Rough figures, taken from calculations and perturbed at random.

Property: binding energy (positive if they attract) (Al_Sn(-1) + Nb_Sn(+1) → Al_Sn–Nb_Sn(0)); system: niobium replacing tin next to aluminum replacing tin (Nb_{Sn}–Al_{Sn}) in tetragonal rutile tin(IV) oxide; approximate DFT-HSE06 value: about 0.7 eV.
Based on approximate HSE06+SOC, the segregation energy from the bulk for the Ga-for-Si substitution in layer 2 of wide a-Ti₀.₅₀(Si,Ge)0.50/Si₀.₅Ge₀.₅ interface sample 6 (site 3, NN: 2 Ge + 2 Si) is estimated at about -0.41 eV.
If approximate DFT-HSE06 is used for a vacancy on the phosphorus sublattice next to tellurium replacing phosphorus (V_{P}–Te_{P}) in gallium monophosphide (GaP) (remark: Te_P–v_P can rearrange into a lower defect; v_P can rearrange into a lower defect), the resulting binding energy (positive if they attract) (between neutral defects) is about 2.27 eV.
The segregation energy per defect obtained with approximate r²SCAN (Ansatz, on a learned potential's structure, mesh ang: 32) for a (11-24) grain boundary in Ru with C in hole 2 is about -1.04 eV.
If approximate DFT-HSE06 is used for vacancy-mediated antimony diffusion on the arsenic sublattice in ordered zinc-blende In₀.₅Ga₀.₅As (charge state +1), the resulting migration barrier (in all three dimensions) is 2.62 eV.
The conduction offset (film less substrate) obtained with approximate r²SCAN+rVV10 with HSE06 band edges for the tetragonal ZrO₂ (100)/Cs₂P₃ (100) interface is about 1.32 eV.
The predicted binding energy (positive if they attract) (F_O(+1) + v_Zn(0) → F_O–v_Zn(+1)) for a vacancy on the zinc sublattice next to fluorine replacing oxygen (V_{Zn}–F_{O}) in zinc monoxide (ZnO), using approximate PBE0, is about 0.8 eV.
Within approximate r²SCAN+rVV10 with HSE06 band edges, the hole barrier for InGaP₂ (001) [zincblende (100)] contacted by tetragonal YSi₂ (001) (remark: this method failed a lab check: a barrier's change between two metals on one substrate) comes to about 1.2 eV.
The transition level below conduction band (-1/-2) obtained with approximate DFT-HSE06 for gallium on a lattice site next to aluminum on a lattice site (Ga_{Si}–Al_{Si}) in elemental silicon (Si) is 0.00 eV.
In this work, the transition level below conduction band (+7/+5) for the hydrogen interstitial next to carbon replacing oxygen (Hᵢ–C_{O}) in monoclinic zirconium(IV) oxide (#14) (remark: C_O–H_i(+7) may not be converged; C_O–H_i(+5) may not be converged) at the approximate DFT-HSE06 level is about 3.0 eV.
According to approximate DFT-HSE06, the partition energy (inside Si less inside Si0.75Ge0.25) for the Si/Si₀.₇₅Ge₀.₂₅(001) heterojunction with O incorporated interstitially at the interface (1.66 × 10¹⁴ atoms per square centimeter) (remark: the alloy is an ordered stand-in; a nearly equal site gives another shift) equals 0.06 eV.
The approximate DFT-HSE06 result for the conduction band offset (Si0.5Ge0.5 less Si) of the Si₀.₅Ge₀.₅/Si(001) heterointerface (remark: the alloy is an ordered stand-in) is 0.07 eV.
The approximate DFT-r2SCAN value of the transition level above valence band (+1/0) for scandium replacing gallium next to calcium replacing gallium (Sc_{Ga}–Ca_{Ga}) in gallium mononitride (GaN) is 0.29 eV.
In approximate DFT-r2SCAN, the segregation energy at the deepest site associated with the Ni host with Ga solute at T = 450 K is about -0.16 eV.
The approximate HSE06+SOC number for the hole barrier from the first layer into the second of Al0.8125Ga0.1875P/GaAs on GaAs(001) is about -0.59 eV.
Here the hole barrier for Fd-3m TiW(110) [bcc (110)] on P41212 MgAs4(100) (remark: this method failed a lab check: a barrier's change between two metals on one substrate) is given by approximate r²SCAN+rVV10 with HSE06 band edges as about 0.05 eV.
